ML-r²SCAN predicts that rhombohedral K3NaAc3CeS8 (#160) has an ε_inf of 4.2. ML-PBE0 predicts that orthorhombic Sr2Lu3InO8 (#63) has an ε_inf of 3.6. ML-r²SCAN with HSE06 band edges gives a substitutional phosphorus dopant (P_C) in cubic diamond (carbon) (remark: further charges may be stable) a donor level (+/0) above E_v of 4.4 eV. ML-r²SCAN+rVV10 with HSE06 band edges predicts that Sb(0001) on ZnAl2O4(001) (spinel structure) has a Schottky barrier to the conduction band of 3.0 eV. ML-r²SCAN+rVV10 gives monoclinic C6H6NbO6PSn (#11) a ΔH_f of -0.9 eV atom⁻¹. ML-r²SCAN predicts that monoclinic Bi2SbS2 (#11) has an ω_p of 2.5 eV. an ML model of a dielectric-dependent hybrid + SOC predicts that the BaHf0.75Ti0.25O3/Sr0.5Pb0.5Sn0.5Ge0.5O3 heterojunction on a (001) CaZr0.75Ti0.25O3 substrate (remark: this method failed a lab check) has a CBO (Sr0.5Pb0.5Sn0.5Ge0.5O3 relative to BaHf0.75Ti0.25O3) of -1.3 eV. ML-r²SCAN+rVV10 predicts that Al3Sc(111) on MgTiO3(0001) (ilmenite structure) (remark: this method failed a lab check) has an interfacial work of separation of 1.0 J m-2. ML-HSE06 predicts that cesium on the molybdenum site (Cs_Mo) in monoclinic Cs3MoSe3 (#12) (remark: further charges may be stable) has an acceptor level (0/-) above E_v of 0.8 eV. an ML model of a learned potential gives non-crystalline SiTeS (atomic ratio Si:Te:S = 20:67:13) a mass density of 4.4 g/cm^3. ML-r²SCAN gives monoclinic LiKZnSe2 (#12) a hole effective mass m_p* of 1.1 m_0. ML-HSE06 predicts that trigonal Cu2CoTiS4 (01-13) (#156) (from the bulk band edges) has an IP of 5.9 eV.